Machine-learning estimates, not calculations

estimated HSE06 gives the aluminum-scandium pair (AlZn–ScZn) in zincite (ZnO) a binding energy (positive if they attract) (Al_Zn(+1) + Sc_Zn(+1) → Al_Zn–Sc_Zn(+2)) of -0.45 eV. surrogate HSE06 gives the carbon-silicon pair (CO–SiSn) in cassiterite (SnO$_{2}$) a binding energy (positive if they attract) (Fermi level at mid-gap) of 1.99 eV. surrogate HSE06 gives Zn on Si's site next to Zr on Si's site in α-quartz SiO2 (space group P3221) (remark: shallow levels aren't counted) a transition level above valence band (-1/-2) of 3.1 eV. ML-estimated HSE06 predicts that C on O's site next to F on O's site in cubic Sc2O3 (space group Ia-3) has a binding energy (positive if they attract) (C_O(+2) + F_O(+1) → C_O–F_O(+3)) of -0.26 eV. ML-HSE06 gives Mg on Ga's site next to interstitial C in zinc-blende GaAs (space group F-43m) a binding energy (positive if they attract) (between neutral defects) of 1.03 eV. estimated HSE06 predicts that the lutetium-nitrogen pair (LuHf–NO) in ferroelectric orthorhombic HfO$_{2}$ has a binding energy (positive if they attract) (between neutral defects) of 1.47 eV. surrogate HSE06 gives the beryllium-carbon pair (BeIn–CO) in bixbyite In$_{2}$O$_{3}$ a binding energy (positive if they attract) (Be_In(-1) + C_O(+4) → Be_In–C_O(+3)) of 3.05 eV. estimated HSE06 gives the copper-gallium pair (CuZr–GaZr) in monoclinic ZrO$_{2}$ (space group P2$_{1}$/c, monoclinic) a binding energy (positive if they attract) (Cu_Zr(+1) + Ga_Zr(0) → Cu_Zr–Ga_Zr(+1)) of 1.1 eV. ML-HSE06 predicts that Pd on Si's site next to interstitial Mn in diamond cubic Si (space group Fd-3m) has a binding energy (positive if they attract) (Pd_Si(-1) + Mn_i(0) → Pd_Si–Mn_i(-1)) of 1.43 eV. ML-predicted HSE06 predicts that Mg on Al's site next to interstitial C in alpha-Al2O3 (space group R-3c) (remark: shallow levels aren't counted) has a transition level below conduction band (-2/-3) of 2.16 eV. ML-predicted HSE06 predicts that the iodine-rhenium pair (IN–ReGa) in hexagonal GaN has a binding energy (positive if they attract) (I_N(+2) + Re_Ga(-1) → I_N–Re_Ga(+1)) of 1.82 eV. ML-estimated HSE06 predicts that S migration by the interstitial mechanism in YF3 (space group Pnma) (orthorhombic, charge -2) has a migration barrier of 1.09 eV.